Estimated by a model fitted to DFT

{"formula": "R-3m CaCN2(11-20) on Fm-3m Ar(100)", "xc": "surrogate r²SCAN+rVV10", "W_sep [J m⁻²]": 0.15}
{"formula": "TaN (11-20) [P-6m2] on a RbI (110) [Fm-3m] substrate", "xc": "surrogate r²SCAN+rVV10", "remark": "this method failed a lab check: work of separation", "W_sep [J m⁻²]": 0.74}
{"formula": "P-421c Pd4S(100) on P4/nmm SnO(001)", "xc": "surrogate r²SCAN+rVV10", "remark": "this method failed a lab check: work of separation", "W_sep [J m⁻²]": 2.02}
{"formula": "Li2S (111) [Fm-3m] on a GaAs (111)A [F-43m] substrate", "xc": "surrogate r²SCAN+rVV10", "W_sep [J m⁻²]": 0.76}
{"formula": "Pd3Sn (111) [Pm-3m] on a NbTe4 (100) [P4/mcc] substrate", "xc": "surrogate r²SCAN+rVV10", "W_sep [J m⁻²]": 1.18}
{"formula": "Hf2S (0001) [P63/mmc] on an Al4C3 (0001) [R-3m] substrate", "xc": "surrogate r²SCAN+rVV10", "remark": "this method failed a lab check: work of separation", "W_sep [J m⁻²]": 3.13}
{"formula": "LaZn5 (11-21) [P6/mmm] on a Nb3Si2 (100) [P4/mbm] substrate", "xc": "surrogate r²SCAN+rVV10", "W_sep [J m⁻²]": 3.34}
{"formula": "Pt3Sn (111)–Mg-ended MgB2 (0001) interface", "xc": "surrogate r²SCAN+rVV10", "remark": "this method has passed no lab check, and failed one on pairs that react", "W_sep [J m⁻²]": 3.44}